Ir host with C solute at T = 800 K | ML-r2SCAN | grain-boundary segregation free energy ΔG_seg -1.17 eV